Estimates for ideal, clean interfaces

Rh(001) on Si3N4(0001) (α-silicon nitride structure) by ML-r2SCAN+rVV10 (remark: this method failed its lab check) → work of interfacial separation per unit area 2.57 J m-2
Pm-3m AuZn(111) on Cmcm YGe(010) by ML-r2SCAN+rVV10 → interface separation energy 2.38 J m-2
I41md NbAs(101) on R-3m AgScO2(01-12) by ML-r2SCAN+rVV10 (remark: this method failed a lab check: work of separation) → interface separation energy 1.5 J m-2
Fd-3m ZrW2(100) on P-3m1 Ag2BaS2(0001) by ML-r2SCAN+rVV10 (remark: this method failed a lab check: work of separation) → interface separation energy 2.49 J m-2
Pm-3m YPd3(111) on R3m MoS2(0001) by ML-r2SCAN+rVV10 (remark: this method failed a lab check: work of separation) → interface separation energy 1.26 J m-2
R-3m Bi4Se3(0001) on I4/m Ti5Te4(110) by ML-r2SCAN+rVV10 → interface separation energy 0.45 J m-2
Im-3m Ir3Ge7(100) on Pm-3m Na3OCl(100) by ML-r2SCAN+rVV10 (remark: this method failed a lab check: work of separation) → interface separation energy 1.26 J m-2
Cmcm TiSi2(010) on I41/a SrMoO4(001) by ML-r2SCAN+rVV10 (remark: this method failed a lab check: work of separation) → interface separation energy 1.14 J m-2
Pm-3m Ti3InN(110) on F-43m ZnTe(100) by ML-r2SCAN+rVV10 (remark: this method failed a lab check: work of separation) → interface separation energy 2.42 J m-2
Cmcm SrSn(001) on I-42d CuAlS2(101) by ML-r2SCAN+rVV10 (remark: this method failed a lab check: work of separation) → interface separation energy 1.32 J m-2
R-3m MgAl2Se4(0001) on I-42m Ag2BaGeS4(100) by ML-r2SCAN+rVV10 → interface separation energy 0.23 J m-2
C2/c Pd5B2(100) on I4/mmm In(101) by ML-r2SCAN+rVV10 → interface separation energy 2.57 J m-2
R-3m PtCoO2(11-20) on I41/amd YSi2(001) by ML-r2SCAN+rVV10 → interface separation energy 3 J m-2
F-43m BAs(110) on P-3m1 ZrSe2(0001) by ML-r2SCAN+rVV10 → interface separation energy 0.31 J m-2
Pt(111) in contact with B-terminated MgB2(10−14) by ML-r2SCAN+rVV10 (remark: this method has passed no lab check, and failed one on pairs that react) → work of interfacial separation per unit area 3.88 J m-2
Fd-3m YPt2(111) on Fm-3m YH2(111) by ML-r2SCAN+rVV10 → interface separation energy 2.49 J m-2